Estimates, from a fitted model

Table. ML-estimated elastic constant C33 [GPa].
PNTe is 73
Re0.87O0.13 is 618
RbCuI3Cl6 is 26.9
Hg1 La1 Ni1 [P-62m, no. 189] is 108
Mg0.94Sr0.06F2 is 165
selenium hexafluoride is 23.6
Mo1 O2 Pd1 is 487
Cu2 O16 P3 Sr2 Y3 is 160